Surrogate-model predictions

[ML-estimated DFT-HSE06] α-Al2O3 [R-3c], Mg on Al's site next to interstitial F: binding energy (Fermi energy at the conduction band edge, positive means attraction) = -0.1 eV
[ML-DFT-HSE06] hexagonal La2O3 [P-3m1], Hf incorporated on the La sublattice complexed with a Co interstitial: binding energy (Fermi energy at the conduction band edge, positive means attraction) = 0.57 eV
[ML-predicted DFT-HSE06] α-Ge, substitutional S dopant complexed with a Li interstitial: binding energy (neutral pair from neutral constituents, positive means attraction) = 0.61 eV
[ML-predicted DFT-HSE06] Si-I, substitutional Ag dopant complexed with a substitutional Zn dopant: binding energy ((Ag_Si-Zn_Si)^{1-} from Ag_Si^{0} + Zn_Si^{1-}, positive means attraction) = 1.69 eV
[ML-DFT-HSE06] wurtzite GaN [P63mc], Ba on Ga's site next to Hf on Ga's site: binding energy ((Ba_Ga-Hf_Ga)^{2+} from Ba_Ga^{1+} + Hf_Ga^{1+}, positive means attraction) = -0.11 eV
[ML-DFT-HSE06] ferroelectric orthorhombic HfO2, B incorporated on the Hf sublattice complexed with F incorporated on the O sublattice: binding energy ((B_Hf-F_O)^{1+} from B_Hf^{0} + F_O^{1+}, positive means attraction) = 0.63 eV
[ML-DFT-HSE06] molybdenite (MoS2) [P6_3/mmc], H interstitial complexed with a Li interstitial: binding energy ((H_i-Li_i)^{0} from H_i^{1-} + Li_i^{1+}, positive means attraction) = 0.92 eV
[ML-DFT-HSE06] C [Fd-3m], substitutional Ag dopant complexed with a substitutional Ge dopant: binding energy ((Ag_C-Ge_C)^{1-} from Ag_C^{1-} + Ge_C^{0}, positive means attraction) = 1.5 eV
[ML-estimated DFT-HSE06] wurtzite ZnO [P63mc], N on O's site next to Zr on Zn's site: binding energy ((N_O-Zr_Zn)^{2+} from N_O^{0} + Zr_Zn^{2+}, positive means attraction) = 0.13 eV
[estimated DFT-HSE06] tetragonal SrTiO3 [I4/mcm], Cl on O's site next to Na on Sr's site: binding energy ((Cl_O-Na_Sr)^{0} from Cl_O^{1+} + Na_Sr^{1-}, positive means attraction) = 0.13 eV
[ML-predicted DFT-HSE06] β-Ga2O3, As incorporated on the O sublattice complexed with C incorporated on the O sublattice: binding energy ((As_O-C_O)^{1+} from As_O^{1+} + C_O^{0}, positive means attraction) = 2.2 eV
[surrogate DFT-HSE06] 2H-WSe2 [P63/mmc], Al on W's site next to Si on W's site: binding energy ((Al_W-Si_W)^{1-} from Al_W^{1-} + Si_W^{0}, positive means attraction) = 0.27 eV
[ML-estimated DFT-HSE06] wurtzite AlN [P63mc], B on Al's site next to Mn on Al's site: binding energy ((B_Al-Mn_Al)^{1-} from B_Al^{0} + Mn_Al^{1-}, positive means attraction) = 0.2 eV
[ML-predicted DFT-HSE06] zincblende GaSb [F-43m], Ca incorporated on the Ga sublattice complexed with S incorporated on the Sb sublattice: binding energy ((Ca_Ga-S_Sb)^{0} from Ca_Ga^{1-} + S_Sb^{1+}, positive means attraction) = 0.94 eV
[surrogate DFT-HSE06] low quartz (SiO2), Mg incorporated on the Si sublattice complexed with Nb incorporated on the Si sublattice: binding energy ((Mg_Si-Nb_Si)^{2-} from Mg_Si^{2-} + Nb_Si^{0}, positive means attraction) = 0.35 eV
[ML-DFT-HSE06] monoclinic ZrO2 [P21/c], interstitial Mn next to interstitial N: binding energy ((Mn_i-N_i)^{4+} from Mn_i^{2+} + N_i^{2+}, positive means attraction) = -0.11 eV